Surrogate-model predictions

monoclinic Y2Si2O7(110)/hexagonal BN(0001) interface; estimated r2SCAN+rVV10; ideal work of separation 0.33 J/m2